Surrogate-model predictions

At the ML-predicted r²SCAN+rVV10 level, ZnSiAs$_{2}$(100) on LiH(100) shows a work of separation W$_{sep}$ of 0.3 J/m². At the ML-predicted r²SCAN+rVV10 level, Ni$_{2}$B(101) on Ir$_{2}$Si(001) shows a work of separation W$_{sep}$ of 4.1 J/m². At the ML-predicted r²SCAN+rVV10 level, ZrGe$_{2}$(001) on V$_{6}$Si$_{5}$(110) shows a work of separation W$_{sep}$ of 2.7 J/m². At the ML-predicted r²SCAN+rVV10 level, ThIr$_{5}$(10$\bar{1}$0) on LaSeF(10$\bar{1}$0) (remark: this method failed a lab check: work of separation) shows a work of separation W$_{sep}$ of 0.9 J/m². According to ML-predicted r²SCAN+rVV10, the Os(0001)–LiGaO$_{2}$(100) (β-NaFeO2 structure) interface (remark: this method failed a lab check: a work of adhesion's change between two substrates) has a work of separation W$_{sep}$ of 2 J/m². At the ML-predicted r²SCAN+rVV10 level, CrB$_{4}$(001) on SrSb$_{2}$O$_{6}$(10$\bar{1}$1) (remark: this method failed a lab check: work of separation) shows a work of separation W$_{sep}$ of 2.2 J/m². According to ML-predicted r²SCAN+rVV10, CaHCl(001) on ZnAl$_{2}$Se$_{4}$(100) has a work of separation W$_{sep}$ of 0.2 J/m². At the ML-predicted r²SCAN+rVV10 level, P-3m1 CaZn2P2(10-11) on Ibam SiS2(010) shows a work of separation W$_{sep}$ of 0.3 J/m².